Estimated by a model fitted to DFT

We ran surrogate r2SCAN+rVV10 on tantalum diboride (10-11) (P6/mmm) on barium hexafluorostannate (11-20) (R-3) (remark: this method failed a lab check: work of separation) and found that its interfacial work of separation is 0.52 J/m2. We ran surrogate r2SCAN+rVV10 on P21/c Pd7Se2(100) on P42/mnm RuO2(101) and found that its interfacial work of separation is 1.59 J/m2.